These calculated values have been blurred a little, so none is exact

Cl incorporated on the C sublattice ($\mathrm{Cl_{C}}$) in 4H-carborundum was studied in approximate HSE06, where its donor level (+/0) above E$_v$ equals 2.49 eV.
The S-Hf pair ($\mathrm{S_{N}}$–$\mathrm{Hf_{Al}}$) in AlN (aluminium nitride) was studied in approximate HSE06, where its double donor level (2+/+) above E$_v$ equals 3.33 eV.
Within approximate HSE06, the Ta-Mg pair ($\mathrm{Ta_{Hf}}$–$\mathrm{Mg_{Hf}}$) in ferroelectric orthorhombic hafnium(IV) oxide (remark: some electrons of Mg_Hf–Ta_Hf(-5) may be the host's own; Mg_Hf–Ta_Hf(-5) may not be converged; some electrons of Mg_Hf–Ta_Hf(-6) may be the host's own; Mg_Hf–Ta_Hf(-6) may not be converged) is found to have a transition level (5−/6−) above E$_v$ of 6.33 eV.
Within approximate HSE06, the H-vacancy pair ($\mathrm{H_{i}}$–$\mathrm{V_{In}}$) in InGaZnO$_4$ (indium gallium zinc oxide) (space group P2/m, No. 10) (alloy in an ordered configuration) (remark: v_In–H_i(+2) can rearrange into a lower defect; the host may rearrange around v_In–H_i(+2); the host may rearrange around v_In–H_i(+1)) is found to have a double donor level (2+/+) above E$_v$ of 0.25 eV.
Within approximate HSE06, the vacancy-C pair ($\mathrm{V_{Ge}}$–$\mathrm{C_{Si}}$) in zincblende SiGe (space group F$\bar{4}$3m, No. 216) (alloy in an ordered configuration) (remark: C_Si–v_Ge(-1) can rearrange into a lower defect; C_Si–v_Ge(-2) can rearrange into a lower defect) is found to have a double acceptor level (−/2−) above E$_v$ of 1.21 eV.
The vacancy-Ca pair ($\mathrm{V_{O}}$–$\mathrm{Ca_{Zr}}$) in monoclinic zirconium(IV) oxide was studied in approximate HSE06, where its acceptor level (0/−) above E$_v$ equals 4.46 eV.
The Ga-Ga pair ($\mathrm{Ga_{Ge}}$–$\mathrm{Ga_{Ge}}$) in rutile germanium(IV) oxide (space group P4$_2$/mnm, No. 136) was studied in approximate HSE06, where its double acceptor level (−/2−) above E$_v$ equals 0.43 eV.
Within approximate HSE06, the Zn-C pair ($\mathrm{Zn_{Al}}$–$\mathrm{C_{Al}}$) in α-aluminum(III) oxide (space group R$\bar{3}$c, No. 167) is found to have a triple donor level (3+/2+) above E$_v$ of -0.04 eV.
The vacancy-N pair ($\mathrm{V_{O}}$–$\mathrm{N_{O}}$) in hexagonal lanthanum sesquioxide (space group P$\bar{3}$m1, No. 164) was studied in approximate HSE06 (remark: a level of N_O–v_O may be missing), where its donor level (+/0) above E$_v$ equals 4.16 eV.
B on Ga's site next to a vacancy of Ga in zinc-blende GaAs (space group F-43m) was studied in approximate HSE06 (remark: B_Ga–v_Ga can rearrange into a lower defect), where its double acceptor level (−/2−) above E$_v$ equals 0.23 eV.
Within approximate HSE06, Be on In's site next to C on P's site in zinc-blende InP (space group F-43m) is found to have a double acceptor level (−/2−) above E$_v$ of 0.07 eV.
Within approximate HSE06, a H interstitial ($\mathrm{H_{i}}$) in HfZrO$_4$ (hafnium zirconate) (space group Pc, No. 7) (alloy in an ordered configuration) is found to have a transition level (+/−) above E$_v$ of 3.94 eV.
The Sc-N pair ($\mathrm{Sc_{Mg}}$–$\mathrm{N_{O}}$) in MgO (magnesium monoxide) was studied in approximate HSE06, where its donor level (+/0) above E$_v$ equals 1.46 eV.
Within approximate HSE06, Be on Ga's site next to Zn on Ga's site in beta-Ga2O3 (space group C2/m) is found to have a double acceptor level (−/2−) above E$_v$ of 1.79 eV.
Within approximate HSE06, the vacancy-Re pair ($\mathrm{V_{S}}$–$\mathrm{Re_{W}}$) in tungstenite (tungsten(IV) sulfide) (space group P6$_3$/mmc, No. 194) is found to have a donor level (+/0) above E$_v$ of -0.03 eV.
Within approximate HSE06, the Li-Al pair ($\mathrm{Li_{i}}$–$\mathrm{Al_{Si}}$) in low quartz (silicon(IV) oxide) is found to have a donor level (+/0) above E$_v$ of 0.22 eV.